# Predictions of a model fitted to DFT

monolayer ZrS3 on HfSiS / ML-r2SCAN+rVV10 with HSE06 band edges (remark: this method failed a lab check) / electron barrier: 0.19 eV
1L HfS2 in contact with Ta(110) / ML-r2SCAN+rVV10 with HSE06 band edges (remark: this method failed a lab check) / electron barrier: 0.50 eV
1L ZrNCl in contact with Ir(111) / ML-r2SCAN+rVV10 with HSE06 band edges (remark: this method failed a lab check) / electron barrier: 0.53 eV
1L GeS in contact with Y(0001) / ML-r2SCAN+rVV10 with HSE06 band edges (remark: this method failed a lab check) / electron barrier: 1.15 eV